# Learned estimates of DFT results for possibly hypothetical materials

Compound	Space group	Case	Method	Remark	Result
B$_{22}$P$_3$S$_4$	P-3m1, #164	-	ML-r²SCAN and r²SCAN+rVV10	-	static dielectric constant 6.41
Mo(110) on C(110) (diamond structure)	-	-	ML-r²SCAN+rVV10	this method failed a lab check	work of separation (WoS) 5.64 J m-2
Cu$_{10}$Mn$_9$O$_{29}$	Imm2, #44	-	ML-r²SCAN+U+rVV10	-	incompressibility 179 GPa
FeKO$_2$	R-3m, #166	-	ML-r²SCAN	-	electronic dielectric constant 4.72
Bi$_2$ILuO$_8$Ti$_2$	R3m, #160	-	ML-r²SCAN	-	static dielectric constant 47.3
Ge$_2$RuY$_2$	P4/mbm, #127	-	ML-r²SCAN	-	ΔE$_f$ -0.82 eV per atom
CaH$_2$(100) (Pnma) on top of BeS(110) (F-43m)	-	-	ML-r²SCAN+rVV10	this method failed a lab check	work of interfacial separation 1.05 J m-2
Ag$_4$Al$_3$Zn$_2$	P6$_3$/mmc, #194	-	ML-r²SCAN	-	estimated band gap 0.00 eV
La4CoZn	P-1	-	ML-r²SCAN	-	ΔE$_f$ -0.08 eV per atom
RhO$_2$/Si(001) Schottky junction, with Ca segregated at the interface	-	-	ML-r²SCAN with HSE06 band edges	this method failed a lab check	Schottky barrier height for electrons 0.53 eV
SiS$_2$(010) (Ibam)/CaMg$_2$N$_2$(0001) (P-3m1)	-	-	ML-r²SCAN+rVV10 with HSE06 band edges	-	valence band offset E$_v$(film) − E$_v$(substrate) -3.08 eV
Ti9SbC5	Pnma	-	ML-r²SCAN	-	mean linear CTE at 300 K 6.4 ppm/°C
AgPt$_{12}$Rh$_5$	C2/m, #12	-	ML-r²SCAN	-	electrical resistivity at 300 K 20.2 μΩ cm
O$_3$RaTi	R3m, #160	H$_\text{i}$	ML-HSE06	further charges may be stable	transition level ε(+/0) measured from the VBM 3.46 eV
CNb$_3$Rh	Cmcm, #63	-	ML-PBEsol	-	electrical resistivity at 300 K 59 μΩ cm
MnNbP$_2$VW	Pmm2, #25	-	ML-r²SCAN	-	estimated band gap 0.00 eV